Estimated by a model fitted to DFT

ML-predicted r²SCAN+rVV10 predicts that CuFeO₂(01-12) on a CuRhO₂(01-12) substrate has a work of separation per unit area of 2.5 J/m^2.